These calculated values have been blurred a little, so none is exact.

The approximate HSE06 hybrid DFT prediction for the segregation energy (from the interior of GaN) of the chlorine interstitial at the interface between Al$_{0.25}$Ga$_{0.75}$N and the GaN(0001) substrate (at a coverage of 2.85 × 10¹⁴ atoms cm⁻²) (remark: a nearly equal site gives another shift) is -0.12 eV.
With the approximate r2SCAN meta-GGA functional, the segregation energy (from the interior of Ge) for interstitial Cl at the Ge/Si(111) interface (at a coverage of 1.95 × 10¹⁴ atoms cm⁻²) (remark: another sort of site lies lower) works out to about 0.0 eV.
Applied to S in place of Ge or Si at the interface of Ge on Si(001) (0.84×10¹⁴ per cm²), approximate r2SCAN meta-GGA gives the segregation energy (from the interior of Ge) as -0.11 eV.
Modelling substitutional C on Ge or Si sites at the Si$_{0.5}$Ge$_{0.5}$/Si(111) interface (at a coverage of 0.65 × 10¹⁴ atoms cm⁻²) (remark: the alloy is an ordered stand-in) with approximate r2SCAN meta-GGA, one finds that the segregation energy (from the interior of Si0.5Ge0.5) is about -0.10 eV.
If you need the segregation energy (from the interior of Ge) for interstitial Br at the Ge/Si(111) interface (at a coverage of 1.95 × 10¹⁴ atoms cm⁻²) (remark: another sort of site lies lower), approximate HSE06 hybrid DFT gives about 0.05 eV.
For O in place of N at the interface of AlN on GaN(0001) (0.71×10¹⁴ per cm²), the approximate r2SCAN meta-GGA segregation energy (from the interior of AlN) is about 0.01 eV.
As for Ga in place of Ge or Si at the interface of Si0.5Ge0.5 on Ge(001) (1.55×10¹⁴ per cm²) (remark: the alloy is an ordered stand-in), the segregation energy (from the interior of Si0.5Ge0.5) with approximate r2SCAN meta-GGA comes out at about -0.23 eV.
For the segregation energy (from the interior of Si) for Na as an interstitial at the interface of Si0.75Ge0.25 on Si(110) (1.19×10¹⁴ per cm²) (remark: the alloy is an ordered stand-in), the approximate r2SCAN meta-GGA value is about -0.16 eV.
